At the ML-HSE06 hybrid DFT level, trigonal MgRuCl6 in P-31m, trigonal shows an electronic permittivity of 3.73.